ML estimates for real and hypothetical materials (not simulated directly):

Calculations on rhombohedral barium titanate (11-20) covered by orthorhombic scandium(III) sulfide (001) with ML-r2SCAN+rVV10 with HSE06 band edges yield a hole barrier from the film into the substrate of 1.96 eV.
Calculations on the (112) surface of Ge8N8ClF7 [P-4m2] (from the bulk band edges) with ML-DFT-r2SCAN yield an ionisation energy of 7.94 eV.
Calculations on Im-3m W(100) on Cmce Bi2TeO6(010) with ML-r2SCAN+rVV10 (remark: this method failed a lab check) yield an interface separation energy of 4.41 J m-2.
Calculations on cubic aluminum phosphide (110) on hexagonal tungsten diselenide (0001), coincidence cell 2 with ML-r2SCAN+rVV10 (remark: this method failed a lab check) yield an interface separation energy of 0.25 J m-2.